NaCuHfSe2S (Cmcm), neutral S vacancy, S-rich by ML-r2SCAN+rVV10 -> ΔE_f 3.48 eV
Nd4Pt2As (R-3m), neutral Nd vacancy, Nd-rich by ML-r2SCAN+rVV10 -> ΔE_f 2.38 eV
TaCoNi (Pnma), neutral Co vacancy, Co-rich by ML-r2SCAN meta-GGA -> ΔE_f 1.84 eV
NbCu4Sr (Cmmm), neutral Cu vacancy defect (v_{Cu}), Cu-rich chemical potentials by ML-r2SCAN meta-GGA -> ΔE_f 1.02 eV
InAs3S3O12 (C2/c), neutral O vacancy defect (v_{O}), O-rich chemical potentials by ML-r2SCAN meta-GGA -> ΔE_f 2.46 eV
RhFeCa2O6 (P-1), neutral O vacancy defect (v_{O}), O-rich chemical potentials by ML-r2SCAN meta-GGA -> ΔE_f 2.25 eV
Mo2HfSrO5 (P63/mmc), neutral Sr vacancy defect (v_{Sr}), Sr-rich chemical potentials by ML-r2SCAN+U -> ΔE_f 4.08 eV
Rb6Ge2O7 (P-3), neutral O vacancy defect (v_{O}), O-rich chemical potentials by ML-r2SCAN+rVV10 -> ΔE_f 3.84 eV
La2Ge2Ru2NO (Cmmm), neutral N vacancy, N-rich by ML-r2SCAN meta-GGA -> ΔE_f 2.19 eV
ThY4N5 (I4/m), neutral Th vacancy defect (v_{Th}), Th-rich chemical potentials by ML-r2SCAN meta-GGA -> ΔE_f 3.65 eV
Ta3SiN2 (P63/mmc), neutral Si vacancy defect (v_{Si}), Si-rich chemical potentials by ML-r2SCAN meta-GGA -> ΔE_f 0.13 eV
AgCuLa4 (P4/mmm), neutral Cu vacancy defect (v_{Cu}), Cu-rich chemical potentials by ML-r2SCAN meta-GGA -> ΔE_f 0.56 eV
FeMg14Y (Amm2), neutral Mg vacancy defect (v_{Mg}), Mg-rich chemical potentials by ML-r2SCAN meta-GGA -> ΔE_f 0.66 eV
Zn2Fe3Sn6Sb3O26 (P-1), neutral O vacancy, O-rich by ML-r2SCAN+U -> ΔE_f 3.57 eV
Re2CuTi4 (R-3m), neutral Re vacancy defect (v_{Re}), Re-rich chemical potentials by ML-r2SCAN meta-GGA -> ΔE_f 2.99 eV
NiGa3Se5 (C222), neutral Ni vacancy, Ni-rich by ML-r2SCAN+rVV10 -> ΔE_f 0.26 eV
MAX-phase V2GeC, neutral C vacancy defect (Va_{C}), C-rich chemical potentials by ML-r2SCAN meta-GGA -> ΔE_f 1.89 eV
TlSr8Te4S3 (R-3m), neutral Sr vacancy defect (v_{Sr}), Sr-rich chemical potentials by ML-r2SCAN+rVV10 -> ΔE_f 2.94 eV
PbPdSe (P213), neutral Se vacancy defect (v_{Se}), Se-rich chemical potentials by ML-r2SCAN+rVV10 -> ΔE_f 2.17 eV
NaV2O4 (Fd-3m), neutral O vacancy, O-rich by ML-r2SCAN meta-GGA -> ΔE_f 4.94 eV
KV5S8 (Cm), neutral S vacancy, S-rich by ML-r2SCAN+rVV10 -> ΔE_f 2.92 eV
VScO3 (R3c), neutral O vacancy defect (Va_{O}), O-rich chemical potentials by ML-r2SCAN meta-GGA -> ΔE_f 6.25 eV
Ra3Zr3O12B2 (P42/mmc), neutral Ra vacancy defect (v_{Ra}), Ra-rich chemical potentials by ML-r2SCAN meta-GGA -> ΔE_f 8.84 eV
TiSn3O8 (I-42m), neutral O vacancy defect (v_{O}), O-rich chemical potentials by ML-r2SCAN meta-GGA -> ΔE_f 3.93 eV